Estimated by a model fitted to DFT

According to estimated DFT-HSE06, the Fe-B pair (Fe_i–B_Zr) in monoclinic ZrO2 (remark: shallow levels aren't counted) has a (-/2-) thermodynamic transition level above the valence band edge of 4.89 eV. According to estimated DFT-HSE06, P on O's site next to Sc on Hf's site in HfO2 (Pca21) (remark: shallow levels aren't counted) has a (0/2-) thermodynamic transition level above the valence band edge of 2.92 eV.